Neural-network predictions for real and hypothetical materials (not first-principles results).

Formula; Space group; Method; Shear elastic modulus [GPa]
orthorhombic RbNiO2 (rubidium nickel oxide); Cmcm; ML-r²SCAN+U; 18.2
rhombohedral intermetallic FrZn2Pd3; R-3m; ML-r2SCAN; 23.6